These calculated values have been blurred a little, so none is exact

## polar orthorhombic HfO$_2$ [Pca2$_1$], titanium–vacancy complex ($\mathrm{Ti_{Hf}}$–$\mathrm{v_{O}}$)
approximate hybrid DFT (HSE06) results
ε(+/2+) − E$_v$: 3.46 eV